{"compound": "single-layer WSi2N4 on a HfN(100) electrode", "method": "ML-r²SCAN+rVV10 with HSE06 band edges", "remark": "this method failed a lab check", "electron barrier [eV]": -0.02}
{"compound": "single-layer arsenene on a Zn(10-10) electrode", "method": "ML-r²SCAN+rVV10 with HSE06 band edges", "remark": "this method failed a lab check", "electron barrier [eV]": 0.74}